Estimates for ideal, clean interfaces

- C2/c Cu6Sn5(100) on Fddd Sc2Te3(001): ML-estimated r²SCAN+rVV10 (remark: this method failed a lab check: work of separation) ideal work of separation 0.87 J m⁻²
- hexagonal Nd(0001)/cubic KCl(100) stack: ML-estimated r²SCAN+rVV10 (remark: this method failed a lab check: work of separation) ideal work of separation 0.23 J m⁻²
- tetragonal TlInTe2(110)/tetragonal NaMgAs(101) stack: ML-estimated r²SCAN+rVV10 ideal work of separation 0.51 J m⁻²
- Pnma Cd2GeAs4(001) on Pnma Sr3SiO(010): ML-estimated r²SCAN+rVV10 ideal work of separation 1.12 J m⁻²
- tetragonal TiH2(112)/chalcopyrite AgAlTe2(110) stack: ML-estimated r²SCAN+rVV10 (remark: this method failed a lab check: work of separation) ideal work of separation 1.02 J m⁻²
- P6222 NbSi2(10-10) on P3221 SiO2(10-11): ML-estimated r²SCAN+rVV10 (remark: this method failed a lab check: work of separation) ideal work of separation 2.47 J m⁻²
- P-62m Pt2Ge(10-10) on P63/mmc Zr3Al3C5(0001): ML-estimated r²SCAN+rVV10 ideal work of separation 3.39 J m⁻²
- Im-3m V(110) on P63/mmc MnTe(0001): ML-estimated r²SCAN+rVV10 (remark: this method failed a lab check: work of separation) ideal work of separation 2 J m⁻²
- D022 NbGa3(112)/cubic K2Pt(110) stack: ML-estimated r²SCAN+rVV10 (remark: this method failed a lab check: work of separation) ideal work of separation 1.38 J m⁻²
- Pm-3m LuMg(111) on Fm-3m RbCl(110): ML-estimated r²SCAN+rVV10 (remark: this method failed a lab check: work of separation) ideal work of separation 0.59 J m⁻²
- cubic Pd3Sn(110)/tetragonal LaOF(001) stack: ML-estimated r²SCAN+rVV10 (remark: this method failed a lab check: work of separation) ideal work of separation 0.76 J m⁻²
- cubic YIr2(110)/hexagonal Mo2GaC(0001) stack: ML-estimated r²SCAN+rVV10 ideal work of separation 5 J m⁻²